{"compound": "Mg3Be5Zn2S10", "space_group": "Pmn21", "method": "ML-r²SCAN", "remark": "without LO-TO splitting", "highest-frequency Γ mode without LO–TO splitting [cm^-1]": 601}
{"compound": "NaScB₂O₅", "space_group": "P-1", "system": "V_O⁰ defect, O-rich conditions", "method": "ML-HSE06", "E_form [eV]": 6.02}